Surrogate-model predictions

## LiTaO3 (R3c), Ge interstitial with charge +4, rhombohedral
surrogate r2SCAN results
migration barrier: 2.27 eV

## HfO2 (Pca21), indium migration by the vacancy mechanism, polar orthorhombic, on Hf's site, paired with a vacancy of Hf, charge -5
estimated r2SCAN results
migration energy: 2.32 eV

## ZnTe, interstitial S atoms with charge +1, zinc-blende
ML-estimated HSE06 results
long-range migration barrier: 0.62 eV

## ZrSiO4 (I41/amd), diffusing Fe interstitials, q = +1, zircon-type
surrogate HSE06 results
rate-limiting migration barrier: 0.44 eV

## La2O3 (P-3m1), interstitial sulfur diffusion, hexagonal, charge 0
ML-predicted r2SCAN results
kinetic barrier to long-range diffusion: 0.89 eV

## ZrO2 (P42/nmc), interstitial Ru diffusion, tetragonal, charge +2
surrogate r2SCAN results
migration enthalpy: 2.67 eV

## GeO2 (P42/mnm), Mo in interstitial configuration carrying total charge +4, rutile
ML-HSE06 results
migration enthalpy: 1.83 eV

## LaAlO3 (R-3c), migration of interstitial tin, rhombohedral, charge +4
estimated r2SCAN results
migration enthalpy: 2.28 eV

## HfSiO4, mobile interstitial Au in the +3 charge state, zircon-type
ML-predicted r2SCAN results
diffusion barrier: 0.9 eV

## GaAs, Br interstitial with charge +3, zinc-blende
estimated r2SCAN results
migration enthalpy: 1.58 eV

## WS2 (P63/mmc), migration of interstitial Li, bulk 2H, charge +1
ML-estimated r2SCAN results
migration enthalpy: 0.65 eV

## diamond, Te on the C site paired with a C vacancy with charge +1
ML-HSE06 results
migration barrier: 10.99 eV

## SiGe (F-43m), La migration by the interstitial mechanism, ordered zinc-blende, charge +3
ML-HSE06 results
kinetic barrier to long-range diffusion: 1.57 eV

## Si (Fd-3m), iron migration by the vacancy mechanism, diamond-cubic, on Si's site, paired with a vacancy of Si, charge -2
estimated r2SCAN results
migration barrier: 1.61 eV

## TaN (P-6m2), Pd migration by the vacancy mechanism, WC-type, on N's site, paired with a vacancy of N
surrogate r2SCAN results
activation energy for migration: 4.82 eV

## garnet Y3Al5O12, interstitial Ge atoms with charge 0
surrogate r2SCAN results
migration barrier: 0.53 eV

## ZnO (P63mc), Si on Zn moving with a neighbouring V_Zn with charge -2, wurtzite
estimated HSE06 results
migration enthalpy: 1.89 eV

## wurtzite GaN, interstitially diffusing Ta with charge +5
ML-HSE06 results
energy barrier for diffusion (excluding formation): 1.93 eV

## W, substitutional Bi on the W sublattice diffusing with a W vacancy, bcc
surrogate r2SCAN results
migration barrier: 2.29 eV

## germanium, interstitial Re atom [0]
ML-estimated r2SCAN results
migration barrier: 0.9 eV

## CaF2 (Fm-3m), migration of interstitial gallium, fluorite-type, charge -1
surrogate r2SCAN results
migration barrier: 0.78 eV

## SnO2 (P42/mnm), S migration by the interstitial mechanism, rutile, charge -2
ML-estimated HSE06 results
hopping barrier for long-range diffusion: 0.48 eV

## ZnS (F-43m), +2 state of interstitially diffusing Co, zinc-blende
ML-estimated HSE06 results
diffusion barrier: 0.55 eV

## NiSi, W_Ni–V_Ni pair, orthorhombic
estimated r2SCAN results
hopping barrier for long-range diffusion: 2.5 eV